Estimates, from a fitted model

For each compound: ML-estimated melting point [kelvin]; ML-estimated heat conductivity [W/(m K)]; ML-estimated enthalpy of formation [eV per atom]; ML-estimated modulus of compression [GPa]
Ca2SbN3 = 1574 6.6 -0.73 101
Tb2EuS4 = 1905 1.5 -2.4 74
Rb4TiO4 = 1098 0.9 -2.3 34.2
InAu2 = 857 42 -0.16 103
Ba2EuCu2Ir4 = 1377 8 -0.28 86
Yb5Ag4 = 892 25 -0.32 41.7
Sn3F8 = 611 1.1 -2.5 27.0
Mn2Mo = 1791 10 -0.05 193
InTe0.891Pd0.099 = 888 0.69 -0.41 34.9
CaC (Fm-3m, cubic) = 1682 13 -0.19 60
Sr0.3TiPb0.7O3 = 1579 1.9 -2.8 107
Tl8HfO6 = 941 0.9 -1.2 28.7
Tm5O3 = 2339 9 -2.4 109
ErV2 (Fd-3m, cubic) = 1535 9 0.01 91
Al2PtCl8 = 469 1.2 -1.5 10.6
Yb3Co14Mo12 = 1597 15 -0.07 211
KGeI3 = 625 0.46 -0.9 12.6
Rb0.68K1.32SBr6 = 717 0.60 -0.9 14.6
ordered Sr0.25Ca0.75F2 = 1548 4.2 -4.2 78
Tl4BeTe3 (I4/mcm, tetragonal) = 877 0.50 -0.29 23.7